Estimates, from a fitted model

Table. ML-estimated energy gap [eV].
LiTl<sub>2</sub>VNi<sub>3</sub>S<sub>7</sub>: 0.66
R3m Zn0.19Hg0.81Te: 0.16
K<sub>2</sub>SBr<sub>6</sub>: 2.07
K<sub>0.01</sub>Na<sub>0.99</sub>Ag<sub>3</sub>S<sub>2</sub>: 1.34
Rb<sub>2</sub>HgSnSe<sub>4</sub>: 2.07
Pd(FeS)<sub>3</sub>: 0.76
RbCu<sub>2</sub>Br<sub>3</sub> (Cmcm, #63): 3.80
Cd<sub>12</sub>Si<sub>17</sub>(Sc<sub>4</sub>O<sub>29</sub>)<sub>2</sub>: 5.21
Pnma MnTeO3: 3.52
PrNbO<sub>4</sub>: 4.52
Ba<sub>2</sub>Ni<sub>0.1</sub>Zn<sub>0.9</sub>TeO<sub>6</sub>: 3.63
Rb<sub>1.66</sub>Ti<sub>2.67</sub>Fe<sub>5.33</sub>O<sub>16</sub>: 1.74
RbDySe2: 3.05
Cs0.95K0.05LaFeS3: 1.33
RbCu<sub>3</sub>O<sub>2</sub>: 2.17
GaGeSe: 1.44
BaCuSeBr: 2.72
HfZnCl<sub>6</sub>: 5.07
PrHo<sub>2</sub>BrO<sub>4</sub>: 4.90
Mn0.4Cd0.6O2: 1.88
Ba<sub>0.7</sub>Sr<sub>0.3</sub>H<sub>2</sub>: 3.49
Cu0.272Rb0.408Ag0.3InTe2: 0.96
PrHoS<sub>3</sub>: 2.24
ZnSe<sub>0.6</sub>S<sub>0.4</sub>O<sub>3</sub>: 4.91